{"compound": "SrHf0.5Sn0.5O3/AgTaO3 on LSAT(001)", "method": "an ML model of a dielectric-dependent hybrid+SOC", "remark": "this method failed a lab check", "hole barrier from the first layer into the second [eV]": -1.33}
{"compound": "interface of Ca₀.₅Pb₀.₅SnO₃ with PbZrO₃ grown on AgNbO₃(001)", "method": "an ML model of a dielectric-dependent hybrid+SOC", "remark": "this method failed a lab check", "hole barrier from the first layer into the second [eV]": -0.08}
{"compound": "PbHfO3/CaHfO3 on AgNbO3(001)", "method": "an ML model of a dielectric-dependent hybrid+SOC", "remark": "this method failed a lab check", "hole barrier from the first layer into the second [eV]": 1.11}
{"compound": "interface of Sr₀.₅Pb₀.₅HfO₃ with BaHf₀.₅Sn₀.₅O₃ grown on Ba₀.₅Pb₀.₅Hf₀.₅Ti₀.₅O₃(001)", "method": "an ML model of a dielectric-dependent hybrid+SOC", "remark": "this method failed a lab check", "hole barrier from the first layer into the second [eV]": 1.29}
{"compound": "interface of BaZr₀.₅Sn₀.₅O₃ with K₀.₅Na₀.₅Ta₀.₇₅Nb₀.₂₅O₃ grown on Ba₀.₅Pb₀.₅SnO₃(001)", "method": "an ML model of a dielectric-dependent hybrid+SOC", "remark": "this method failed a lab check", "hole barrier from the first layer into the second [eV]": -0.57}
{"compound": "interface of K₀.₅Na₀.₅NbO₃ with Ba₀.₅Pb₀.₅TiO₃ grown on BaTiO₃(001)", "method": "an ML model of a dielectric-dependent hybrid+SOC", "remark": "this method failed a lab check", "hole barrier from the first layer into the second [eV]": -0.74}
{"compound": "interface of β-Al₁.₅In₀.₅O₃ with β-Al₀.₇₅Ga₁.₂₅O₃ grown on β-AlGaO₃(001)", "method": "an ML model of a dielectric-dependent hybrid+SOC", "remark": "this method failed a lab check", "hole barrier from the first layer into the second [eV]": -0.10}
{"compound": "interface of LaAl₀.₇₅Sc₀.₂₅O₃ with BaZr₀.₅Ti₀.₅O₃ grown on AgNbO₃(001)", "method": "an ML model of a dielectric-dependent hybrid+SOC", "remark": "this method failed a lab check", "hole barrier from the first layer into the second [eV]": 0.12}
{"compound": "interface of YScO₃ with PbTiO₃ grown on LaAl₀.₇₅Ga₀.₂₅O₃(001)", "method": "an ML model of a dielectric-dependent hybrid+SOC", "remark": "this method failed a lab check", "hole barrier from the first layer into the second [eV]": -1.27}
{"compound": "interface of β-Al₀.₇₅Ga₁.₂₅O₃ with β-Al₁.₂₅In₀.₂₅Ga₀.₅O₃ grown on β-AlIn₀.₂₅Ga₀.₇₅O₃(2̄01)", "method": "an ML model of a dielectric-dependent hybrid+SOC", "remark": "this method failed a lab check", "hole barrier from the first layer into the second [eV]": -0.01}
{"compound": "interface of PbSnO₃ with BaHf₀.₂₅Ti₀.₇₅O₃ grown on KNbO₃(001)", "method": "an ML model of a dielectric-dependent hybrid+SOC", "remark": "this method failed a lab check", "hole barrier from the first layer into the second [eV]": 0.50}
{"compound": "interface of NaTa₀.₂₅Sb₀.₇₅O₃ with PbTi₀.₇₅Ge₀.₂₅O₃ grown on SrHf₀.₂₅Ti₀.₇₅O₃(001)", "method": "an ML model of a dielectric-dependent hybrid+SOC", "remark": "this method failed a lab check", "hole barrier from the first layer into the second [eV]": -1.71}
{"compound": "interface of SrHf₀.₇₅Ti₀.₂₅O₃ with La₀.₅Bi₀.₅In₀.₅Y₀.₅O₃ grown on La₀.₅Bi₀.₅In₀.₅Y₀.₅O₃(001)", "method": "an ML model of a dielectric-dependent hybrid+SOC", "remark": "this method failed a lab check", "hole barrier from the first layer into the second [eV]": -0.77}
{"compound": "interface of β-Al₀.₅In₀.₂₅Ga₁.₂₅O₃ with β-Al₁.₂₅In₀.₂₅Ga₀.₅O₃ grown on β-Al₁.₂₅Ga₀.₇₅O₃(010)", "method": "an ML model of a dielectric-dependent hybrid+SOC", "remark": "this method failed a lab check", "hole barrier from the first layer into the second [eV]": 0.29}
{"compound": "interface of SrSnO₃ with YLuO₃ grown on Ba₀.₅Pb₀.₅Hf₀.₇₅Sn₀.₂₅O₃(001)", "method": "an ML model of a dielectric-dependent hybrid+SOC", "remark": "this method failed a lab check", "hole barrier from the first layer into the second [eV]": -1.02}
{"compound": "interface of PbHf₀.₂₅Sn₀.₇₅O₃ with AgTaO₃ grown on PbHf₀.₂₅Sn₀.₇₅O₃(001)", "method": "an ML model of a dielectric-dependent hybrid+SOC", "remark": "this method failed a lab check", "hole barrier from the first layer into the second [eV]": -0.01}
{"compound": "interface of PbHfO₃ with Sr₀.₅Pb₀.₅ZrO₃ grown on SrZrO₃(001)", "method": "an ML model of a dielectric-dependent hybrid+SOC", "remark": "this method failed a lab check", "hole barrier from the first layer into the second [eV]": -0.02}
{"compound": "interface of La₀.₅Bi₀.₅Ga₀.₂₅Sc₀.₇₅O₃ with Sr₀.₅Pb₀.₅HfO₃ grown on LaAlO₃(001)", "method": "an ML model of a dielectric-dependent hybrid+SOC", "remark": "this method failed a lab check", "hole barrier from the first layer into the second [eV]": 0.05}
{"compound": "interface of AgTa₀.₅Nb₀.₅O₃ with LaAlO₃ grown on PbGeO₃(001)", "method": "an ML model of a dielectric-dependent hybrid+SOC", "remark": "this method failed a lab check", "hole barrier from the first layer into the second [eV]": 0.85}
{"compound": "interface of β-Al₀.₂₅In₀.₅Ga₁.₂₅O₃ with β-Al₀.₇₅In₀.₅Ga₀.₇₅O₃ grown on β-Al₀.₅Ga₁.₅O₃(2̄01)", "method": "an ML model of a dielectric-dependent hybrid+SOC", "remark": "this method failed a lab check", "hole barrier from the first layer into the second [eV]": 0.09}
{"compound": "β-Al0.75In0.5Ga0.75O3/β-Al0.5Ga1.5O3 on β-Al0.75Ga1.25O3(001)", "method": "an ML model of a dielectric-dependent hybrid+SOC", "remark": "this method failed a lab check", "hole barrier from the first layer into the second [eV]": 0.19}
{"compound": "interface of PbHfO₃ with Y₀.₅Bi₀.₅Sc₀.₂₅In₀.₇₅O₃ grown on BaSnO₃(001)", "method": "an ML model of a dielectric-dependent hybrid+SOC", "remark": "this method failed a lab check", "hole barrier from the first layer into the second [eV]": 0.02}
{"compound": "interface of SrZrO₃ with Ba₀.₅Ca₀.₅Hf₀.₂₅Sn₀.₇₅O₃ grown on SrSnO₃(001)", "method": "an ML model of a dielectric-dependent hybrid+SOC", "remark": "this method failed a lab check", "hole barrier from the first layer into the second [eV]": 0.18}
{"compound": "interface of β-In₀.₂₅Ga₁.₇₅O₃ with β-AlIn₀.₂₅Ga₀.₇₅O₃ grown on β-Ga₂O₃(010)", "method": "an ML model of a dielectric-dependent hybrid+SOC", "remark": "this method failed a lab check", "hole barrier from the first layer into the second [eV]": 0.04}
{"compound": "interface of BiScO₃ with BiAlO₃ grown on SrTiO₃(001)", "method": "an ML model of a dielectric-dependent hybrid+SOC", "remark": "this method failed a lab check", "hole barrier from the first layer into the second [eV]": 0.33}
{"compound": "interface of β-In₀.₅Ga₁.₅O₃ with β-In₀.₂₅Ga₁.₇₅O₃ grown on β-Ga₂O₃(2̄01)", "method": "an ML model of a dielectric-dependent hybrid+SOC", "remark": "this method failed a lab check", "hole barrier from the first layer into the second [eV]": 0.18}
{"compound": "SrHfO3/BaHf0.25Ti0.75O3 on KNbO3(001)", "method": "an ML model of a dielectric-dependent hybrid+SOC", "remark": "this method failed a lab check", "hole barrier from the first layer into the second [eV]": -0.51}
{"compound": "interface of Ba₀.₅Pb₀.₅Sn₀.₇₅Ti₀.₂₅O₃ with Ba₀.₅Sr₀.₅Zr₀.₂₅Ti₀.₇₅O₃ grown on Ba₀.₅Pb₀.₅SnO₃(001)", "method": "an ML model of a dielectric-dependent hybrid+SOC", "remark": "this method failed a lab check", "hole barrier from the first layer into the second [eV]": 0.01}
{"compound": "interface of Ba₀.₅Pb₀.₅TiO₃ with KTa₀.₅Sb₀.₅O₃ grown on NaTa₀.₂₅Nb₀.₇₅O₃(001)", "method": "an ML model of a dielectric-dependent hybrid+SOC", "remark": "this method failed a lab check", "hole barrier from the first layer into the second [eV]": 1.71}
{"compound": "interface of β-Al₀.₇₅In₀.₅Ga₀.₇₅O₃ with β-Al₁.₅Ga₀.₅O₃ grown on β-Al₀.₂₅Ga₁.₇₅O₃(2̄01)", "method": "an ML model of a dielectric-dependent hybrid+SOC", "remark": "this method failed a lab check", "hole barrier from the first layer into the second [eV]": 0.70}
{"compound": "interface of KNbO₃ with PbTiO₃ grown on LaScO₃(001)", "method": "an ML model of a dielectric-dependent hybrid+SOC", "remark": "this method failed a lab check", "hole barrier from the first layer into the second [eV]": -0.81}
{"compound": "LaScO3/LaAl0.5Lu0.5O3 on SrTiO3(001)", "method": "an ML model of a dielectric-dependent hybrid+SOC", "remark": "this method failed a lab check", "hole barrier from the first layer into the second [eV]": -0.14}